These calculated values have been blurred a little, so none is exact.

For BiPO₄(0001)/InN(0001)A, the conduction offset (film less substrate) expected from approximate r²SCAN+rVV10 with HSE06 band edges is 3.21 eV.
The value we adopt for the approximate r²SCAN+rVV10 with HSE06 band edges electron barrier from the lower sheet into the upper of SiH on WSe2 is 1.26 eV.
Turning to a lanthanum monovacancy neighboring a magnesium-for-aluminum substitution in rhombohedral perovskite LAO (remark: the host may rearrange around Mg_Al–v_La(+1); a lower state of Mg_Al–v_La(+1) may be missing), the approximate hybrid DFT (HSE06) binding energy (positive if they attract) (Mg_Al(0) + v_La(+1) → Mg_Al–v_La(+1)) amounts to 1.5 eV.
In this work, the valence offset (film less substrate) for CaCd₂P₂(0001)/SnSe₂(0001) at the approximate r²SCAN+rVV10 with HSE06 band edges level is 0.64 eV.
Applied to Cl as an interstitial at the interface of Si0.5Ge0.5 on Si(001) (1.69×10¹⁴ per cm²) (remark: the alloy is an ordered stand-in), approximate hybrid DFT (HSE06) gives the segregation energy (from the interior of Si) as about -0.05 eV.
For the work of separation for RuAl(110) bonded to B-ended VB₂(0001), the approximate r²SCAN+rVV10 value is about 4.03 J/m².
In the approximate DFT (r2SCAN) description of Cl migration by the interstitial mechanism in MgO (Fm-3m, rock-salt, charge -1), the migration barrier (in all three dimensions) is 1.10 eV.
Property: binding energy (positive if they attract) (between neutral defects); system: a scandium-for-titanium substitution neighboring a fluorine-for-oxygen substitution in tetragonal STO (#140) (remark: sensitive to the host's soft mode; the perfect host can distort, which the reference lacks); approximate hybrid DFT (HSE06) value: about 3.0 eV.
Checked the approximate HSE06 + spin-orbit coupling electron barrier from the first layer into the second for the AlSb₀.₅₆₂₅As₀.₄₃₇₅/In₀.₁₈₇₅Ga₀.₈₁₂₅As₀.₂₅Sb₀.₇₅ heterojunction on a (001) InAs substrate and got about -0.3 eV.
The approximate r²SCAN+rVV10 with HSE06 band edges number for the valence offset (film less substrate) of Si₃Ge(112) [diamond structure (110)]/CdZnTe₂(100) [zincblende (110)] is 0.64 eV.
With approximate hybrid DFT (HSE06), the top of the highest hop in which the guest moves for Cl migration by the vacancy mechanism in SnO2 (P42/mnm, rutile, on O's site, paired with a vacancy of O, charge +3) is about 1.33 eV.
The predicted vacancy formation energy for diffusion of the W_Ta-V_Ta complex in bcc tantalum metal, using approximate DFT (r2SCAN), is about 3.2 eV.
Entry for diffusion of the B_Ga-V_Ga complex in wurtzite gallium(III) nitride (triply negative): approximate DFT (r2SCAN) top of the highest hop in which the guest moves = 2.2 eV.
For the lowest energy found relative to the nearest pair (charge -3, 3.57 Å apart) for F on O's site next to a vacancy of Hf in monoclinic HfO2 (P21/c), the approximate DFT (r2SCAN) value is about 0.8 eV.
Evaluating the work of separation for Y₂SiO₅(101̄) with a RuTe₂(100) overlayer with approximate r²SCAN+rVV10 gives about 0.48 J/m².
In the case of diffusion of the Re_Pt-V_Pt complex in fcc platinum, the activation energy of diffusion from approximate DFT (r2SCAN) is about 3.37 eV.
